{"formula": "orthorhombic GdGeCr₂O₈", "sg": "Imm2, No. 44", "xc": "ML-HSE06 hybrid DFT", "estimated bandgap [eV]": 1.73}
{"formula": "cubic SrF₂(111)/tetragonal AgGaSe₂(103) interface", "xc": "ML-r2SCAN+rVV10", "remark": "this method failed a lab check", "interface separation energy [J/m^2]": 0.42}
{"formula": "trigonal In₂CaGe₂", "sg": "P3̄m1, No. 164", "case": "(101̄2) facet", "xc": "ML-r2SCAN meta-GGA", "workfunction [eV]": 3.94}
{"formula": "amorphous SiO2/HfO2 with an oxide layer of 50% Gd and 50% Yb", "xc": "ML-r2SCAN meta-GGA", "remark": "a learned potential made the glass; this method failed a lab check; the HfO2 is largely crystalline", "Vth change [V]": -0.374}